Properties predicted by machine learning for possibly hypothetical materials (not first-principles results)

Li2 Mn2 O7 Si2 (Ama2, no. 40); ML-r²SCAN+U; formation energy per atom: -2.65 eV per atom
non-crystalline BCaOxNy (B:Ca = 79:21, O:N = 70:30); ML-r²SCAN+rVV10 (remark: a learned potential made the glass); Young's modulus (Y): 68 GPa
Mg2 Mn1 S4 (C2/m, no. 12), (001)-oriented surface; ML-r²SCAN; E_surf: 0.34 J/m²
strontium lutetium oxide (SrLu2O4) (P21/c, no. 14); ML-HSE06 with spin-orbit coupling where it matters, over all directions; average electron effective mass: 0.55 m₀